{"compound": "(11-20)-oriented Zr5Si3B surface", "space_group": "P6_3/mcm", "method": "ML-r2SCAN", "WF [eV]": 4.27}
{"compound": "La2Co4SnAsIr2", "space_group": "R-3m", "method": "ML-r2SCAN", "predicted band-gap energy [eV]": 0.00}
{"compound": "Hf3NbAl8", "space_group": "R3m", "method": "ML-r2SCAN", "bulk modulus B [GPa]": 133}
{"compound": "NbAu2(11-20) [P6/mmm] deposited on YSi(001) [Cmcm]", "method": "ML-r2SCAN+rVV10", "remark": "this method failed a lab check", "interface separation energy [J/m^2]": 2.85}
{"compound": "Co4Ta2O9", "space_group": "P-3c1", "system": "at 300 K", "method": "ML-r2SCAN+U", "lattice contribution to thermal conductivity in the isotopically pure limit [W/m-K]": 4.9}
{"compound": "ZrCrAs", "space_group": "Pnma", "method": "ML-r2SCAN", "bulk modulus B [GPa]": 126}
{"compound": "AgAlTiTe4", "space_group": "I-4", "method": "ML-r2SCAN+rVV10", "G [GPa]": 13.3}
{"compound": "K2Rb6Li3AgRh4F24", "space_group": "P-1", "method": "ML-r2SCAN, quasi-harmonic to first order", "mean linear thermal expansion coefficient at 300 K from r2SCAN [ppm/K]": 29.5}